Estimates for ideal, clean interfaces

formula & method & remark & result \\
\hline
PrPt2(110) (Fd-3m) grown on ThCl4(100) (I4_1/amd) & surrogate r2SCAN+rVV10 & this method failed a lab check: work of separation & interface separation energy 0.9 J m-2 \\
InTe(100) (Fm-3m) grown on RbLaS2(10-14) (R-3m) & surrogate r2SCAN+rVV10 & this method failed a lab check: work of separation & interface separation energy 0.6 J m-2 \\
Nb2C(100) (Pnma) grown on AlF3(01-12) (R-3c) & surrogate r2SCAN+rVV10 & this method failed a lab check: work of separation & interface separation energy 1.1 J m-2 \\
NbB(010) (Cmcm) grown on CoGa(110) (Pm-3m) & surrogate r2SCAN+rVV10 & - & interface separation energy 4.1 J m-2 \\
CuSe2(010) (Pnnm) grown on In(110) (I4/mmm) & surrogate r2SCAN+rVV10 & - & interface separation energy 0.8 J m-2 \\
I4/mmm WSi2(001) on P63/mmc La(0001) & surrogate r2SCAN+rVV10 & - & interface separation energy 3.5 J m-2 \\
LiPd(10-11) (P-6m2) grown on Al4C3(0001) (R-3m) & surrogate r2SCAN+rVV10 & this method failed a lab check: work of separation & interface separation energy 1.6 J m-2 \\
Ti(0001) (P6_3/mmc) grown on HfO2(210) (Pca2_1) & surrogate r2SCAN+rVV10 & this method failed a lab check: work of separation & interface separation energy 2.5 J m-2 \\
NbIr3(111) (Pm-3m) grown on Po(100) (Pm-3m) & surrogate r2SCAN+rVV10 & - & interface separation energy 2.2 J m-2 \\
I4/mcm Mo2B(001) on Pm-3n Mo3Ga(100) & surrogate r2SCAN+rVV10 & - & interface separation energy 5.1 J m-2 \\
HfMo2(111) (Fd-3m) grown on Sc2Si2O7(110) (C2/m) & surrogate r2SCAN+rVV10 & this method failed a lab check: work of separation & interface separation energy 1.8 J m-2 \\
ZnS(110) (F-43m) grown on K2S(110) (Fm-3m) & surrogate r2SCAN+rVV10 & - & interface separation energy 0.7 J m-2 \\
MgTa2O6(100) (P4_2/mnm) grown on SrMg2Sb2(10-11) (P-3m1) & surrogate r2SCAN+rVV10 & - & interface separation energy 0.6 J m-2 \\
Y(0001) on ZnTiO3(0001) (ilmenite structure) & surrogate r2SCAN+rVV10 & this method failed a lab check: a work of adhesion's change between two substrates & work of interfacial separation per unit area 2.8 J m-2 \\
I4/mcm Zr2Ni(101) on C2/m BaBiO3(010) & surrogate r2SCAN+rVV10 & this method failed a lab check: work of separation & interface separation energy 4.3 J m-2 \\
P63/mmc NiAs(10-11) on P-3m1 ZrTe2(0001) & surrogate r2SCAN+rVV10 & - & interface separation energy 0.9 J m-2 \\
LaRu2(111) (Fd-3m) grown on Co(0001) (P6_3/mmc) & surrogate r2SCAN+rVV10 & - & interface separation energy 3 J m-2 \\
Cs2SnCl6(110) (Fm-3m) grown on SrZrO3(110) (Pm-3m) & surrogate r2SCAN+rVV10 & - & interface separation energy 0.3 J m-2 \\
ZrSiO4(101)/Pt(001) interface & surrogate r2SCAN+rVV10 & this method failed a lab check: a work of adhesion's change between two substrates & work of interfacial separation per unit area 1.5 J m-2 \\
WB(112)/Li(110) interface & surrogate r2SCAN+rVV10 & this method has passed no lab check, and failed one on pairs that react & work of interfacial separation per unit area 2.4 J m-2 \\
ScGe(001) (Cmcm) grown on VB2(10-11) (P6/mmm) & surrogate r2SCAN+rVV10 & - & interface separation energy 2.4 J m-2 \\
V-terminated V3Si(111)/Ag(001) interface & surrogate r2SCAN+rVV10 & this method has passed no lab check, and failed one on pairs that react & work of interfacial separation per unit area 2.7 J m-2 \\
Cu3Sn(100) (Pmmn) grown on NbPd3(001) (I4/mmm) & surrogate r2SCAN+rVV10 & - & interface separation energy 3.4 J m-2 \\
CrO2(110) (P4_2/mnm) grown on Ba2CaWO6(110) (I4/m) & surrogate r2SCAN+rVV10 & this method failed a lab check: work of separation & interface separation energy 1.8 J m-2 \\
Li2ZrF6(10-10) (P-31m) grown on BeS(110) (F-43m) & surrogate r2SCAN+rVV10 & - & interface separation energy 0.3 J m-2 \\
CaSnO3(001)/Sr(001) interface & surrogate r2SCAN+rVV10 & this method failed a lab check: a work of adhesion's change between two substrates & work of interfacial separation per unit area 2.3 J m-2 \\
TaAs(001) (I4_1md) grown on PrMg2(110) (Fd-3m) & surrogate r2SCAN+rVV10 & - & interface separation energy 2.9 J m-2 \\
P-3m1 PtTe2(0001) on C2/c CaAl4O7(100) & surrogate r2SCAN+rVV10 & this method failed a lab check: work of separation & interface separation energy 0.4 J m-2 \\
LaMg2(111) (Fd-3m) grown on Tl(10-11) (P6_3/mmc) & surrogate r2SCAN+rVV10 & - & interface separation energy 1.7 J m-2 \\
Pm-3m Cu3Au(111) on P6/mmm TiB2(0001) & surrogate r2SCAN+rVV10 & - & interface separation energy 4.3 J m-2 \\
TbHg(110) (Pm-3m) grown on MoSi2(101) (I4/mmm) & surrogate r2SCAN+rVV10 & - & interface separation energy 2.8 J m-2 \\
Co2FeAl(111) (Fm-3m) grown on NiO(100) (Fm-3m) & surrogate r2SCAN+rVV10 & this method failed a lab check: work of separation & interface separation energy 1.3 J m-2 \\